ML estimates for real and hypothetical materials (not simulated directly):

Formula	Symmetry	Theory	Result
orthorhombic Ga1 Ni2 S3	Pnma	ML-r2SCAN meta-GGA	R at λ = 633 nm 36 %
tetragonal B3 Mn1 Re1 Rh3	P4_2/mnm	ML-r²SCAN+rVV10	ρ_calc 11 g/cm3